| Compound | Space group | System | Method | Remark | Result |
|---|---|---|---|---|---|
| nickel(100) contact to 1L-α-In2Se3 (tetrahedral indium down) | - | - | ML-r2SCAN+rVV10 | - | work of adhesion W_adh for rigid separation 3.63 J m-2 |
| TmAl3O6 | Fddd | Tm migration by the interstitial mechanism, charge: 3, path: the easiest | ML-HSE06 on a learned potential's paths | - | diffusion energy barrier 2.19 eV |
| Be(0001) on ZnWO4(010) (wolframite structure) | - | - | ML-r2SCAN+rVV10 with HSE06 band edges | - | n-type SBH 0.58 eV |
| Cd2Ti3O8 | P63mc | Cd vacancy, in the growth that favours it most | ML-r2SCAN with HSE06 band edges | further charges may be stable | defect formation energy at mid-gap 1.56 eV |